ML estimates for possibly hypothetical materials (not calculations):

cubic Na$_2$S(111)/hexagonal InN(0001)A by ML-r²SCAN+rVV10 with HSE06 band edges => ΔE$_v$ (film relative to the substrate) -1.38 eV
tetragonal PbTiO$_3$(100)/orthorhombic Bi$_2$S$_3$(100) by ML-r²SCAN+rVV10 with HSE06 band edges => ΔE$_v$ (film relative to the substrate) -0.15 eV
orthorhombic BiF$_3$(010)/CaFe2O4-type SrY$_2$O$_4$(100), lattice match 2 by ML-r²SCAN+rVV10 with HSE06 band edges => ΔE$_v$ (film relative to the substrate) -1.86 eV
cubic CdTe(110)/orthorhombic Mg$_2$SiO$_4$(010), lattice match 2 by ML-r²SCAN+rVV10 with HSE06 band edges => ΔE$_v$ (film relative to the substrate) 2.76 eV
cubic KMgF$_3$(100)/orthorhombic CsS(011) by ML-r²SCAN+rVV10 with HSE06 band edges => ΔE$_v$ (film relative to the substrate) -5.38 eV
Pnnm RuP2(010) on P63/mmc WSe2(0001) by ML-r²SCAN+rVV10 with HSE06 band edges => ΔE$_v$ (film relative to the substrate) -0.73 eV
Fm-3m PbTe(100) on Fd-3m Ca2Ta2O7(100) by ML-r²SCAN+rVV10 with HSE06 band edges => ΔE$_v$ (film relative to the substrate) 1.51 eV
rhombohedral RbSmO$_2$(10$\bar{1}$4)/cubic MgAl$_2$O$_4$(100) by ML-r²SCAN+rVV10 with HSE06 band edges (remark: 4f levels left out) => ΔE$_v$ (film relative to the substrate) 1.69 eV